Estimated by a model fitted to DFT

{"compound": "4H-SiC", "space_group": "P63mc", "system": "In on Si's site next to interstitial vanadium (V, which isn't a vacancy)", "method": "surrogate HSE", "binding energy (isolated defects minus complex) for Fermi energy at mid-gap [eV]": 1.27}